Learned estimates of DFT results for real and hypothetical materials.

AgAsBr₅Ca₂Y in P3̄m1, #164, neutral Br vacancy, under bromine-rich conditions; ML-r2SCAN+rVV10; energy of formation: 3.98 eV
Zr(0001) on Sr2TiO4(001) (K2NiF4 structure); ML-r2SCAN+rVV10 (remark: this method failed a lab check); work of separation W_sep: 1.66 J/m²
BL CaAlCl₄; ML-r2SCAN+rVV10 (remark: this method failed a lab check); ideal work of separation: 0.158 J/m²
ordered PtGa₀.₅Al₀.₅ in I4/mmm, #139, (1 1 2) surface; ML-RPBE; adsorption energy of atomic hydrogen at the GGA-RPBE level: -0.10 eV
Ca₂Ta₂O₇(110) [Fd3̄m] deposited on Ga₂O₃(011̄2) [R3̄c]; ML-r2SCAN+rVV10 (remark: this method failed a lab check); work of separation W_sep: 1.24 J/m²
BiO₁₉Ta₇ in P6̄c2, #188, W-for-Ta substitution; ML-hybrid DFT (HSE06) (remark: further charges may be stable); donor level (0/1+) above Ev: 3.33 eV
Mg(0001) on Zr-ended ZrB2(0001) (aluminium diboride structure); ML-r2SCAN+rVV10 (remark: this method failed a lab check); work of separation W_sep: 2.53 J/m²
In₀.₈₁₂₅Ga₀.₁₈₇₅As₀.₆₈₇₅P₀.₃₁₂₅/AlₓGa₁₋ₓSb (x = 0.4375), coherently strained to (001)-oriented InAs₀.₆₂₅P₀.₃₇₅; ML-HSE06 + SOC (remark: this method failed a lab check); ΔEv (In₀.₈₁₂₅Ga₀.₁₈₇₅As₀.₆₈₇₅P₀.₃₁₂₅ relative to Al₀.₄₃₇₅Ga₀.₅₆₂₅Sb): -0.59 eV
Ba₃BiN in Pm3̄m, #221; ML-DFT (r2SCAN); valence-band hole effective mass: 0.293 mₑ
BeTi in Cmcm, #63, (0 1 0) surface; an ML model of the study of adsorption in HSE06 (starting from r2SCAN's structures); E_ads(H) from HSE06: -1.01 eV
In₂S₂Se₂Zn in P4̄2m, #111; ML-r2SCAN+rVV10; effective mass of electrons: 0.182 mₑ
Ba₁₂Mg₃O₃₆Ru₈Sr in P3̄m1, #164; ML-hybrid DFT (HSE06); predicted band gap: 2.23 eV